Surrogate-model predictions

Pm-3m BaNbO3(100) grown on P-3m1 Ta2C(0001) was studied in surrogate r2SCAN+rVV10, where its work of interfacial separation equals 2.67 J/m2.
Within surrogate r2SCAN+rVV10, Fe(110) on SnO2(101) (rutile structure) (remark: this method failed a lab check: a work of adhesion's change between two substrates) is found to have a work of separation (WoS) of 2.9 J/m2.
Within surrogate r2SCAN+rVV10, R3m MoS2(0001) grown on P6_3/mmc Sc2O2S(0001) is found to have a work of interfacial separation of 0.3 J/m2.
P6_3/mmc TiSe(10-10) grown on Fm-3m Co(110) was studied in surrogate r2SCAN+rVV10, where its work of interfacial separation equals 2.82 J/m2.